# Properties predicted by machine learning for materials that may not exist

[ML-DFT-HSE06] Zn3Ni2Mn4F12 (C2/c, #15): predicted band gap = 3.1 eV
[ML-GW (G0W0@HSE06)] AgInSeO (I212121): predicted band gap = 0.9 eV
[ML-DFT-HSE06] BaSrFe2O5 (Ccc2, #37): predicted band gap = 3.9 eV
[ML-DFT-HSE06] Ba3Sr3In2N2 (Amm2, #38): predicted band gap = 0.0 eV